Formula  Space group  Case  Method  Remark  Result
SrCa3Ge2  Pmc21  Ga on Ge's site  ML-hybrid DFT (HSE06)  further charges may be stable  acceptor ionization energy (0/-) 0.35 eV
Pd2Te  Pnma  (111) surface  an ML model of the study of adsorption in HSE06 (starting from r2SCAN's structures)  -  C adsorption energy (HSE06) 3.74 eV
Rb2MgGeO4  Pca21  -  ML-DFT (r2SCAN)  -  formation energy -2.20 eV/atom
NiCoZr$_4$P$_2$  Pm  Co vacancy (V$_{Co}$) diffusion, path: the easiest  ML-r2SCAN on a learned potential's paths  -  activation barrier for hopping 2.02 eV
non-crystalline Ga$_{18}$Sb$_{21}$Se$_{61}$  -  -  ML-r2SCAN with HSE06's shift  a learned potential made the glass; this method failed a lab check  estimated Tauc band gap 1.52 eV
non-crystalline Ga$_4$Sb$_{29}$Te$_{67}$  -  -  ML-hybrid DFT (HSE06)  a learned potential made the glass  estimated band gap excluding tail states 1.18 eV
non-crystalline Si$_{0.47}$Al$_{0.44}$Sr$_{0.09}$O$_{1.472}$N$_{0.146}$  -  -  ML-hybrid DFT (HSE06)  a learned potential made the glass  estimated energy gap including band tails 4.79 eV
Ni$_2$Y$_2$SiC  Immm  -  ML-DFT (r2SCAN)  -  ħω_p 3.54 eV
Zn$_2$IrSb  Cmc2$_1$  -  ML-DFT (r2SCAN)  -  intrinsic resistivity at 300 K 47 micro-ohm cm
amorphous Mg62P31Sc5Si2 oxide  -  -  ML-DFT (r2SCAN)  a learned potential made the glass  estimated energy gap including band tails 4.26 eV
Be$_6$YAlB$_6$O$_{18}$  Fmm2  -  ML-DFT (r2SCAN)  -  electronic dielectric permittivity ε$_{el}$ (r2SCAN meta-GGA) 2.96
Ru(10$\bar{1}$0) contact on Cu$_2$ZnGeSe$_4$(001)  -  -  ML-r2SCAN+rVV10 with HSE06 band edges  this method failed a lab check  Schottky barrier to the conduction band 0.30 eV